- orthorhombic Ba3LaZn10Ni2Pt8 (space group No. 69): ML-r2SCAN interband ε2 (5 eV) 5.43
- trigonal CaSr2Sb2 (space group No. 164): ML-r2SCAN+rVV10 mean sound speed 2.05 km/s
- monoclinic AgLaCoWO6 (space group No. 4): ML-r2SCAN+U highest longitudinal phonon frequency at gamma 836 cm-1
- Ba2As (space group Fm-3m): ML-r2SCAN+rVV10 cohesive energy 3.54 eV/atom